# ML estimates (not simulated directly)

formula	symmetry	system	method	remark	result
BGaSe2	Cm	-	ML-r2SCAN+rVV10	-	directionally averaged lattice thermal conductivity κl at 300 K for a monoisotopic composition (Peierls–Boltzmann equation, r2SCAN) 20.8 W/(m K)
MgNiCu	Cmcm, no. 63	-	ML-DFT-r2SCAN	-	mean linear CTE at 300 K 15.2 ×10⁻⁶ K⁻¹
Ti₉C₆Bi₂	Cm, no. 8	-	ML-DFT-r2SCAN	-	resistivity ρ at 300 K 44.3 micro-ohm cm
amorphous Si19Sb14Se67	-	-	ML-r2SCAN with HSE06's shift	a learned potential made the glass; this method failed a lab check	estimated optical gap E_opt from Tauc extrapolation 1.90 eV
Ba3Mn2O7	Cmc21	-	ML-r2SCAN+U and PBEsol+U	-	low-frequency dielectric constant 25.2
amorphous Ni87Al13 oxide	-	-	ML-DFT-r2SCAN	a learned potential made the glass	DC dielectric constant 11.8
LaPt₂Al	Cmcm, no. 63	-	ML-DFT-r2SCAN	-	modulus of rigidity 33.3 GPa
tetragonal PrOI (001)/cubic CaF₂ (111) heterojunction	-	-	ML-r2SCAN+rVV10 with HSE06 band edges	4f levels left out	valence-band offset (PrOI minus CaF₂) 2.83 eV
TiZrN2	R-3m	(0001) surface	ML-DFT-r2SCAN	-	surface energy γ 3.01 J m-2
K₃BiS₃	P2₁3, no. 198	-	ML-r2SCAN+rVV10	-	valence-band hole effective mass 11.8 m0
(0 0 1) DyFe₂Be₂ surface	I4/mmm, no. 139	-	ML-DFT-r2SCAN	-	Ead of H using r²SCAN -0.83 eV
monolayer PdSe₂ on an Y (101̄0) electrode	-	-	ML-r2SCAN+rVV10	-	unrelaxed separation energy per unit area 6.04 J m-2
monolayer ZrNCl on an Ag (111) electrode	-	-	ML-r2SCAN+rVV10 with HSE06 band edges	this method failed a lab check	n-SBH 0.12 eV
GaInO₃	P6₃/mmc, no. 194	-	ML-DFT-HSE06	-	ε∞ 3.86
SrMn3(V2O7)2	Cc	-	ML-r2SCAN+U	-	me* 10.2 m0
YRh2 on CdZnTe2(001)	-	-	ML-r2SCAN with HSE06 band edges	this method failed a lab check	n-SBH 0.43 eV
bilayer PbP2Se4	-	-	ML-r2SCAN+rVV10	this method failed a lab check	reversible work of separation per unit interface area 0.268 J m-2
Gd₃LaO₆	Cmc2₁, no. 36	-	ML-r2SCAN, quasi-harmonic to first order	-	r2SCAN-calculated average linear thermal expansivity at T = 300 K 9.2 ×10⁻⁶ K⁻¹
glassy S-Ta-Ge (22 at.% Ta and 1 at.% Ge, balance S)	-	-	ML-r2SCAN+rVV10	a learned potential made the glass	Young's modulus of elasticity 25.8 GPa
glassy silicon hafnium germanium oxide (Si₀.₅Hf₀.₃₅Ge₀.₁₅O₂)	-	-	ML-r2SCAN+rVV10	a learned potential made the glass	energy of formation from the elements -2.99 eV/atom
amorphous Ni79Al12Sc9 oxynitride with 42% N	-	-	ML-DFT-r2SCAN	a learned potential made the glass	DC dielectric constant 15.1
(1 1 1) Ra₂B₂O₅ surface	P1̄, no. 2	-	ML-DFT-r2SCAN	-	ionization energy 4.32 eV
Y₂Ir₂In	Immm, no. 71	-	ML-r2SCAN, from the Fermi surface	-	directionally averaged Drude plasma energy 3.77 eV
rhombohedral Ni₃S₂ (101̄1) covered by B1 LiF (100)	-	-	ML-r2SCAN+rVV10	this method failed a lab check	work of separation (WoS) 0.38 J m-2
Ni2P on ZnS(001)	-	-	ML-r2SCAN with HSE06 band edges	this method failed a lab check	n-SBH 1.53 eV
Hf₃Ag₁₂GeRh₄O₂₀	Aea2, no. 41	-	ML-DFT-r2SCAN	without LO-TO splitting	maximum zone-center phonon frequency (no LO-TO splitting) 717 cm⁻¹
Sr₅RaSe₆	C2/m, no. 12	-	ML-r2SCAN+rVV10	without LO-TO splitting	maximum zone-center phonon frequency (no LO-TO splitting) 173 cm⁻¹
(101̄0) ordered ZrSi₀.₂₅Ge₀.₇₅ surface	P6₃/mmc, no. 194	-	ML-DFT-r2SCAN	-	Ead of H using r²SCAN -0.60 eV
ErH₂ in contact with ZnO (101̄0)	-	-	ML-r2SCAN with HSE06 band edges	this method failed a lab check; 4f levels left out	n-SBH -0.26 eV
C₁₂H₁₈ClNO₂	P2₁, no. 4	-	ML-r2SCAN+rVV10	-	ΔEf -0.25 eV/atom
Sr₂SnN₂	Cmce, no. 64	-	ML-DFT-r2SCAN	-	plasma energy 0.89 eV
Mg₂MnTaO₆	P1, no. 1	-	ML-DFT-HSE06	-	ε∞ 4.30